- GaZn2SrSi [I4/mmm]: ML-r2SCAN meta-GGA plasma frequency 4.9 eV